# Learned estimates of DFT results for known or invented materials (not calculations)

Fe5Al3 intermetallic [Cmmm] by ML-DFT (r2SCAN) => plasma frequency 4.6 eV
sodium manganese tin oxide (Na2MnSn3O8) [P31c] by ML-r2SCAN+U, with HSE06's ε∞ => static permittivity 9
LuSbO4 [P2_1/c] by ML-r2SCAN, quasi-harmonic to first order => mean linear thermal expansion at 300 K by r2SCAN 4 10⁻⁶/K
lutetium iridium silicide (Lu2Ir3Si5) [Ibam] by ML-DFT (r2SCAN) => phonon-limited resistivity at 300 K 99 μΩ cm
Ho2Hf2O7 pyrochlore by ML-DFT (r2SCAN) => mean electron mass 0.6 m_e
amorphous Y0.52Si0.48O1.74 by an ML model of a learned potential => density 3.9 g/cm³
1L ZrS2 in contact with Ni(100) by ML-r2SCAN+rVV10 => unrelaxed work of separation 2.1 J/m²
barium manganese sulfide (BaMn3S4) [Pbcm] by ML-DFT (r2SCAN) => mean lattice thermal conductivity with one isotope of each element at 300 K by the Boltzmann equation in r2SCAN 1.4 W/(m K)
NiGe4O12 [C2/c] by ML-r2SCAN+U => shear modulus 32 GPa
amorphous SiZrBOxNy (Si:Zr:B = 68:26:6, O:N = 86:14) by ML-r2SCAN+rVV10 (remark: a learned potential made the glass) => Young's modulus 86 GPa
P63/mmc Ta3AlC2(0001) on R-3 Ba2BiSbO6(10-14) by ML-r2SCAN+rVV10 (remark: this method failed a lab check) => work of separation 3.5 J/m²
amorphous Zr0.7P0.3O2.15 by ML-r2SCAN with HSE06's shift (remark: a learned potential made the glass; this method failed a lab check) => predicted Tauc gap 5.3 eV
Pt7Zn4Ga intermetallic [P-1] by ML-DFT (r2SCAN) => energy of formation -0.5 eV/atom
cesium magnesium cadmium telluride (Cs4MgCd5Te8) [I222], H at an interstitial site by ML-r2SCAN with HSE06 band edges (remark: further charges may be stable) => transition level above valence band (+1/0) 1.3 eV
Ba2SrSeO6 [P31m] by ML-hybrid DFT (HSE06) => electronic permittivity 3.4
RhZrPdPt intermetallic [Pm] by ML-DFT (r2SCAN) => plasma frequency 3.9 eV